At the ML-r2SCAN+rVV10 level, La0.41Y0.24Si0.21Zr0.14O1.303N0.248 glass (remark: a learned potential made the glass) shows a density of 5.32 g/cm^3.
At the ML-r2SCAN+rVV10 level, amorphous Si54Al26Hf20 oxynitride with 28% N (remark: a learned potential made the glass) shows a density of 4.28 g/cm^3.
According to ML-r2SCAN+rVV10, amorphous Ti67Co33 oxide (remark: a learned potential made the glass) has a density of 4.33 g/cm^3.
According to ML-r2SCAN+rVV10, amorphous Ge79Zn15Hf6 oxide (remark: a learned potential made the glass) has a density of 4.39 g/cm^3.
At the ML-r2SCAN+rVV10 level, 51.5B2O3-48.5MgO glass (mol%) (remark: a learned potential made the glass) shows a density of 2.35 g/cm^3.
At the ML-r2SCAN meta-GGA level, glassy Co71B20Hf9 (remark: a learned potential made the glass) shows a density of 9.45 g/cm^3.
At the ML-r2SCAN+rVV10 level, Al0.4Ti0.38Si0.22O0.72N0.72 glass (remark: a learned potential made the glass) shows a density of 3.48 g/cm^3.
According to ML-r2SCAN+rVV10, amorphous Si66Al24Na10 oxide (remark: a learned potential made the glass) has a density of 2.34 g/cm^3.